Na8TiSb4 (space group Fd-3m) by ML-r2SCAN meta-GGA -> r²SCAN energy gap without spin-orbit interaction 1.26 eV
orthorhombic Ga$_{3}$Fe$_{17}$Sn$_{5}$ (space group Imma) by ML-r2SCAN meta-GGA -> spin-orbit-corrected formation energy per atom 0.05 eV/atom
monoclinic Zr$_{2}$Nb$_{3}$Cu$_{4}$ (space group C2/m) by ML-r2SCAN meta-GGA -> maximum ρλ over the transport axes 21.0 ×10⁻¹⁶ Ω m²
orthorhombic rubidium perrhenate (space group Pnma) by ML-r2SCAN meta-GGA -> hole density-of-states effective mass 15.9 m₀